Formula	Space group	Method	P-wave velocity V$_P$ [km s⁻¹]
PtRhV	Cmcm	ML-DFT (r2SCAN)	5.38
SrMnCr2O8	P-3m1	ML-r2SCAN+U	5.32
Ir$_2$YBa$_3$O$_9$	C2/c	ML-DFT (r2SCAN)	4.87
V$_2$Ca$_9$P$_4$O$_{24}$	P$\bar{3}$c1	ML-DFT (r2SCAN)	6.82